Q: What does ML-DFT-r2SCAN give for Na₃RhF₆ (P2₁/c)?
A: The r2SCAN gap without the coupling is 2.82 eV.